Estimated by a model fitted to DFT

| compound | space group | case | functional | result |
|---|---|---|---|---|
| diamond cubic elemental silicon | - | complex of substitutional palladium and a silicon self-interstitial | ML-estimated HSE06 | E_bind (isolated defects minus complex) for Pd_Si⁰ + Si_i⁺ → (Pd_Si-Si_i)⁺ 2.34 eV |
| ordered Hf0.5Zr0.5O2 | Pc | complex of iron replacing zirconium and scandium replacing hafnium, ordered alloy | estimated HSE06 | E_bind (isolated defects minus complex) for Fe_Zr⁺ + Sc_Hf⁺ → (Fe_Zr-Sc_Hf)²⁺ 0.23 eV |
| zinc-blende InP | F-43m | C on In's site next to Si on P's site | ML-predicted HSE06 | E_bind (isolated defects minus complex) for C_In⁺ + Si_P⁻ → (C_In-Si_P)⁰ 1.17 eV |
| MgO | Fm-3m | Al on Mg's site next to Ni on Mg's site | ML-predicted HSE06 | E_bind (isolated defects minus complex) for Al_Mg⁺ + Ni_Mg⁰ → (Al_Mg-Ni_Mg)⁺ 0.02 eV |
| ZB gallium monoarsenide | - | complex of carbon replacing arsenic and an interstitial iron atom | estimated HSE06 | E_bind (isolated defects minus complex) for neutral pair from neutral constituents 1.29 eV |
| alpha-gallium mononitride | - | complex of hafnium replacing gallium and sulfur replacing nitrogen | estimated HSE06 | E_bind (isolated defects minus complex) for p-type limit, E_F = E_v -0.75 eV |
| wurtzite ZnO | P63mc | Na on Zn's site next to P on O's site | ML-HSE06 | E_bind (isolated defects minus complex) for Na_Zn⁻ + P_O⁰ → (Na_Zn-P_O)⁻ 0.09 eV |
| wurtzite beryllium monoxide | P6_3mc | complex of antimony replacing beryllium and zinc replacing beryllium | estimated HSE06 | E_bind (isolated defects minus complex) for neutral pair from neutral constituents 0.33 eV |
| h-BN | P63/mmc | vacancy of B next to interstitial Cl | ML-predicted HSE06 | E_bind (isolated defects minus complex) for V_B⁻ + Cl_i⁻ → (V_B-Cl_i)²⁻ 5.05 eV |
| bixbyite diindium trioxide | Ia-3 | complex of magnesium replacing indium and an interstitial nickel atom | ML-predicted HSE06 | E_bind (isolated defects minus complex) for neutral pair from neutral constituents 2.57 eV |
| zinc-blende Si0.5Ge0.5 | - | complex of arsenic replacing silicon and sulfur replacing silicon, ordered alloy | surrogate HSE06 | E_bind (isolated defects minus complex) for neutral pair from neutral constituents 0.31 eV |
| θ-aluminum(III) oxide | - | complex of hafnium replacing aluminum and zinc replacing aluminum | surrogate HSE06 | E_bind (isolated defects minus complex) for neutral pair from neutral constituents 5.36 eV |
| hafnium(IV) oxide (HfO2) | Pca2_1 | complex of boron replacing hafnium and an oxygen vacancy | ML-estimated HSE06 | E_bind (isolated defects minus complex) for Fermi level at the host's own trapped hole's level 0.86 eV |
| monoclinic ZrO2 | P21/c | Fe on Zr's site next to interstitial Fe | surrogate HSE06 | E_bind (isolated defects minus complex) for Fe_Zr⁰ + Fe_i³⁺ → (Fe_Zr-Fe_i)³⁺ 0.53 eV |
| beta-gallium sesquioxide | C2/m | complex of fluorine replacing oxygen and phosphorus replacing gallium | ML-estimated HSE06 | E_bind (isolated defects minus complex) for F_O⁺ + P_Ga⁰ → (F_O-P_Ga)⁺ 0.55 eV |
| wurtzite aluminium nitride | P6_3mc | complex of nickel replacing aluminum and an interstitial cobalt atom | surrogate HSE06 | E_bind (isolated defects minus complex) for Ni_Al²⁻ + Co_i⁰ → (Ni_Al-Co_i)²⁻ 1.4 eV |